Estimated by a model fitted to DFT

We ran estimated HSE06 on one Si atom in place of a host Ca atom directly beside Si occupying one Ca site in α-CaF2 and found that its energy lowering upon pairing, Si_Ca(+2) + Si_Ca(+2) → Si_Ca–Si_Ca(+4) is -0.22 eV.

When one Sn atom in place of a host Al atom directly beside a single C interstitial in wurtzite AlN is calculated with ML-predicted HSE06, the Fermi-level-dependent binding energy at the conduction band's bottom is 0.3 eV.

We ran ML-predicted HSE06 on B on Si's site next to interstitial Li in silicon and found that its neutral complex dissociation energy is 1.48 eV.

We ran ML-estimated HSE06 on a complex of a fluorine atom occupying a nitrogen site and a chromium interstitial in cubic BN and found that its energy released by the reaction F_N(0) + Cr_i(-1) → F_N–Cr_i(-1) is 3.05 eV.

When a nearest-neighbor pair of a W_Hf substitution and phosphorus replacing an oxygen atom in HfZrO4 (Pc) (an ordered alloy) is calculated with ML-estimated HSE06, the pair binding energy at total charge +3 is 0.72 eV.

When a nearest-neighbor pair of Sr substituting for Cd and P substituting for Te in zinc-blende CdTe is calculated with ML-predicted HSE06, the binding energy (positive if they attract) (between neutral defects) is 0.3 eV.

We ran ML-estimated HSE06 on O in place of one C atom next to substitutional Ti on the C sublattice in diamond and found that its binding energy with pair and constituents neutral is 3.63 eV.

We ran ML-estimated HSE06 on a complex of the Na interstitial and the S-on-O substitution at nearest-neighbour separation in wurtzite ZnO and found that its association energy for S_O(0) + Na_i(+1) → S_O–Na_i(+1) is 0.11 eV.

We ran ML-estimated HSE06 on K on the Hf site next to substitutional Lu on the Hf sublattice in monoclinic HfO2 (P21/c) and found that its binding energy (positive if they attract) (K_Hf(+1) + Lu_Hf(-1) → K_Hf–Lu_Hf(0)) is 0.5 eV.

When In on Ti's site next to interstitial C in rutile TiO2 is calculated with ML-estimated HSE06, the binding energy of the pair in charge state +3 is 0.41 eV.

When a nearest-neighbor pair of a Cu interstitial and Sc substituting for Si in 4H-SiC (P63mc) is calculated with estimated HSE06, the E_B (neutral) is 3.3 eV.

We ran ML-estimated HSE06 on the O interstitial and the Na interstitial side by side in alpha-quartz SiO2 (P3221) and found that its complex binding energy for total charge -1 is 2.9 eV.

When Sn in place of one Ga atom beside a Ge atom occupying a Ga site in zinc-blende GaAs is calculated with estimated HSE06, the binding energy, neutral complex from neutral partners is -0.28 eV.

We ran ML-predicted HSE06 on the Hf_Mg-Cr_i pair in B1 MgO and found that its complex binding energy, Hf_Mg(+1) + Cr_i(0) → Hf_Mg–Cr_i(+1) is 0.86 eV.

When Fe at an interstitial site with an empty O lattice site as its nearest neighbour in θ-Al2O3 is calculated with ML-estimated HSE06, the stabilization energy of the pair in v_O(-1) + Fe_i(0) → v_O–Fe_i(-1) is 1.24 eV.

We ran estimated HSE06 on the Cu_Ce-Mn_i pair in ceria (CeO2) (Fm-3m) and found that its equilibrium binding energy at mid-gap is 3.04 eV.